Predictions of a model fitted to DFT for known or invented materials.

| formula | symmetry | case | functional | remark | result |
|---|---|---|---|---|---|
| monolayer MoS2 on Cu(110) | - | - | ML-r2SCAN+rVV10 | - | work of adhesion W_adh for rigid separation 1.13 J/m^2 |
| FeCo7 | Im-3m | - | ML-r2SCAN, quasi-harmonic to first order | - | direction-averaged linear expansion coefficient α_L(300 K) computed with the r2SCAN functional 8.8 ×10⁻⁶ K⁻¹ |
| ZnAl2SiN4 | P-42m | - | ML-HSE06 | - | predicted energy band gap 4.35 eV |
| Cs₃RbBa₂N₂₄ | R3, no. 146 | - | ML-r2SCAN | - | average electron effective mass 3.9 m0 |
| Hf₄V₂In₅ | P2/m, no. 10 | - | ML-r2SCAN | - | predicted energy band gap 0.00 eV |
| fcc platinum | - | W in dilute solid solution | ML-r2SCAN | - | solution energy relative to the elemental solute -1.91 eV |
| Ni3B on 6H-SiC(0001) | - | - | ML-r2SCAN | - | interfacial energy γ 1.48 J/m^2 |
| non-crystalline As₄₈Sb₁₂Te₄₀ (at.%) | - | - | ML-r2SCAN+rVV10 | a learned potential made the glass | mass density (ρ) 5.45 g/cm³ |
| LaAuAl₆ | P4/mmm, no. 123 | - | ML-r2SCAN | - | formation energy from the elements -0.45 eV atom⁻¹ |
| amorphous SiO₂–HfO₂ dielectric stack incorporating a layer of Ba–Ti–O with cation fractions of 75% Ba and 25% Ti | - | - | ML-r2SCAN | a learned potential made the glass; this method failed a lab check; the HfO2 is largely crystalline | threshold voltage shift -1.120 V |
| amorphous W66P27N7 | - | - | ML-r2SCAN | a learned potential made the glass; the modulus is about 15% above a fully relaxed glass's | E 216 GPa |
| Mg₅Fe₁₂Co₂Si | P1, no. 1 | - | ML-r2SCAN | - | formation energy from the elements 0.05 eV atom⁻¹ |
| NiZrWN₄ | Pnma, no. 62 | (001)-oriented surface | an ML model of the study of adsorption in HSE06+D4 (starting from r2SCAN+rVV10's structures) | - | adsorption energy ΔE_H calculated with HSE06+D4 -0.71 eV |
| amorphous W60In22Sb18 oxide | - | - | ML-r2SCAN | a learned potential made the glass | static dielectric constant 11.3 |
| PdO₂ (palladium dioxide) | R-3m, no. 166 | - | ML-r2SCAN+D4 | - | shear modulus 43.6 GPa |
| Ag(111)/CoSi₂(111) stack | - | - | ML-r2SCAN+rVV10 | this method failed a lab check | reversible work per unit area to separate the interface into two free surfaces 2.40 J/m^2 |